Estimated by a model fitted to DFT

formula & symmetry & case & theory & remark & result \\
\hline
CuAu-type In₀.₅Ga₀.₅As & - & Mg_Ga-Cᵢ pair, compositionally ordered alloy & ML-estimated HSE06 & - & association energy (isolated defects minus complex) for Mg_Ga⁻ + Cᵢ²⁺ -> (Mg_Ga-Cᵢ)⁺ 1.02 eV \\
SiC & F4̄3m, no. 216 & interstitial N diffusion, 3C, singly negative & ML-HSE06 & - & migration barrier 2.4 eV \\
ordered Hf₀.₅Zr₀.₅O₂ & Pc, no. 7 & In_Zr-Kᵢ pair, compositionally ordered alloy & surrogate HSE06 & - & association energy (isolated defects minus complex) for In_Zr⁰ + Kᵢ⁺ -> (In_Zr-Kᵢ)⁺ 0.23 eV \\
tin oxide (SnO) & P4/nmm, no. 129 & interstitial Br diffusion, tetragonal, singly positive & ML-predicted r²SCAN & - & migration barrier 0.68 eV \\
diamond cubic Si & - & Cuᵢ-Niᵢ pair & surrogate HSE06 & shallow levels aren't counted & (+/0) defect level above the top of the valence band 0.97 eV \\
beta-Ga₂O₃ & C2/m, no. 12 & N_O-P_O pair & surrogate HSE06 & - & association energy (isolated defects minus complex) for N_O⁻ + P_O⁻ -> (N_O-P_O)²⁻ -0.29 eV \\
AlAs & F-43m & La migration by the vacancy mechanism, zinc-blende, on Al's site, paired with a vacancy of Al, charge -3 & surrogate r²SCAN & - & migration barrier 2.3 eV \\
tungsten sulfide (WS₂) & P6₃/mmc, no. 194 & interstitial P diffusion, bulk 2H, triply positive & surrogate HSE06 & - & migration barrier 1.4 eV \\
gallium antimonide (GaSb) & F4̄3m, no. 216 & interstitial Pd diffusion, zinc-blende, doubly positive & estimated HSE06 & - & migration barrier 0.58 eV \\
aluminum oxide (Al₂O₃) & C2/m, no. 12 & interstitial Co diffusion, θ-phase, triply positive & ML-estimated r²SCAN & - & migration barrier 1.48 eV \\
diamond (C) & - & Al_C-Sc_C pair & ML-estimated HSE06 & - & association energy (isolated defects minus complex) for Al_C⁰ + Sc_C⁺ -> (Al_C-Sc_C)⁺ 4.09 eV \\
baddeleyite-type HfO₂ & - & Na_Hf-Nᵢ pair & estimated HSE06 & shallow levels aren't counted & (2+/0) defect level above the top of the valence band 1.04 eV \\
α-quartz GeO2 & P3121 & Be on Ge's site next to F on O's site & ML-estimated HSE06 & - & association energy (isolated defects minus complex) for neutral defects 4.44 eV \\
rhombohedral LaAlO₃ & R3̄c, no. 167 & N on the O site next to a vanadium interstitial defect & ML-predicted HSE06 & shallow levels aren't counted & (0/-) defect level above the top of the valence band 4.67 eV \\
molybdenum sulfide (MoS₂) & P6₃/mmc, no. 194 & interstitial W diffusion, bulk 2H, net charge 0 & ML-estimated HSE06 & - & migration barrier 1.44 eV \\
indium phosphide (InP) & F4̄3m, no. 216 & interstitial Ni diffusion, zinc-blende, singly positive & ML-HSE06 & - & migration barrier 0.52 eV \\
diamond-cubic Ge & Fd-3m & Bi on Ge's site next to interstitial N & ML-HSE06 & - & association energy (isolated defects minus complex) for Bi_Ge⁺ + Nᵢ⁰ -> (Bi_Ge-Nᵢ)⁺ 0.35 eV \\
h-BN & - & N_B-Si_B pair & ML-HSE06 & shallow levels aren't counted & (0/-) defect level above the top of the valence band 3.94 eV \\
gallium(III) arsenide & - & pair made of phosphorus substituting for gallium and bromine substituting for arsenic & surrogate HSE06 & shallow levels aren't counted & (2+/0) defect level above the top of the valence band 1.06 eV \\
monoclinic ZrO2 & P21/c & Ag on Zr's site next to Ti on Zr's site & surrogate HSE06 & - & association energy (isolated defects minus complex) for E_F = E_v + E_g/2 0.39 eV \\
zinc-blende SiGe & F-43m & B on Si's site next to Fe on Ge's site, an ordered alloy & surrogate HSE06 & shallow levels aren't counted & (0/-) defect level above the top of the valence band 0.59 eV \\
wurtzite AlN & - & As_N-v_N pair & estimated HSE06 & - & association energy (isolated defects minus complex) for As_N⁰ + v_N⁰ -> (As_N-v_N)⁰ 0.94 eV \\
zinc-blende GaP & F-43m & F on P's site next to interstitial Cl & surrogate HSE06 & shallow levels aren't counted & (+/-) defect level above the top of the valence band 1.57 eV \\
yttrium aluminum oxide (Y₃Al₅O₁₂) & Ia3̄d, no. 230 & interstitial Re diffusion, garnet, doubly positive & surrogate HSE06 & - & migration barrier 1.28 eV \\
CaF2 & Fm-3m & vacancy of F next to interstitial Be & surrogate HSE06 & shallow levels aren't counted & (+/0) defect level above the top of the valence band 8.22 eV \\
InGaZnO4 & P2/m & P on O's site next to Re on Zn's site, an ordered alloy & ML-estimated HSE06 & shallow levels aren't counted & (6+/4+) defect level above the top of the valence band 0.54 eV \\
copper oxide (Cu₂O) & Pn3̄m, no. 224 & As_Cu-Niᵢ pair & surrogate HSE06 & - & association energy (isolated defects minus complex) for neutral defects 0.48 eV \\
rutile TiO2 & P42/mnm & As on O's site next to interstitial N & ML-HSE06 & - & association energy (isolated defects minus complex) for As_O³⁺ + Nᵢ⁺ -> (As_O-Nᵢ)⁴⁺ 1.04 eV \\
wurtzite ZnO & P6₃mc, no. 186 & Li_Zn-Clᵢ pair & ML-HSE06 & - & association energy (isolated defects minus complex) for Li_Zn⁻ + Clᵢ⁺ -> (Li_Zn-Clᵢ)⁰ 1.14 eV \\
ZnSe & F-43m & Be migration by the interstitial mechanism, zinc-blende, charge +2 & ML-r²SCAN & - & migration barrier 0.69 eV \\
yttrium oxide (Y₂O₃) & Ia3̄, no. 206 & diffusion of the S_O-v_O complex, bixbyite, doubly positive & ML-r²SCAN & - & migration barrier 1.91 eV \\
zinc-blende CdTe & - & B_Cd-Mg_Cd pair & estimated HSE06 & - & association energy (isolated defects minus complex) for B_Cd⁺ + Mg_Cd⁰ -> (B_Cd-Mg_Cd)⁺ 0.08 eV \\